A fitted model's guesses for possibly hypothetical materials (not first-principles results).

* PbSiSe3 [Ibam]: ML-HSE06 hybrid DFT estimated E_gap 1.8 eV
* Rb3Cs(O2)4 [I-42m, tetragonal]: ML-HSE06 hybrid DFT estimated E_gap 2.3 eV
* K9In2GaAs6 [P6522, hexagonal]: ML-HSE06 hybrid DFT estimated E_gap 1.2 eV
* CaGa2SiAs4 [I-42m, tetragonal]: ML-DD-r²SCANH with spin-orbit coupling estimated E_gap 0.9 eV
* In3AsSb2 [Cc, monoclinic]: ML-G0W0 with spin-orbit coupling estimated E_gap 0.1 eV
* LaAl3N4 [Cm, monoclinic]: ML-GW (G0W0 from r²SCAN) estimated E_gap 3.2 eV
* GaSb2Te2BrCl4 [P21, monoclinic]: ML-HSE06 hybrid DFT estimated E_gap 1.6 eV
* Mn2B4O13 [C2221]: ML-HSE06 hybrid DFT estimated E_gap 1.8 eV
* C4H12N4O6 [R3, rhombohedral]: ML-HSE06 hybrid DFT estimated E_gap 6.1 eV
* Ca2GaAsN4 [Pmn21, orthorhombic]: ML-G0W0 with spin-orbit coupling estimated E_gap 2.9 eV
* La2CdO4 [P-3m1, trigonal]: ML-HSE06 hybrid DFT estimated E_gap 3.8 eV
* KSrEuWO6 [C2]: ML-HSE06 hybrid DFT estimated E_gap 3.5 eV
* RbSbTe2 [C2/c]: an ML model of an optimally tuned hybrid with spin-orbit coupling estimated E_gap 1.6 eV
* LiScSe2 [Pbcm, orthorhombic]: ML-HSE06 hybrid DFT estimated E_gap 2.0 eV
* CaNb6O16 [Amm2, orthorhombic]: ML-HSE06 hybrid DFT estimated E_gap 3.1 eV
* K5Na5P18C12 [P1, triclinic]: ML-HSE06 hybrid DFT estimated E_gap 2.6 eV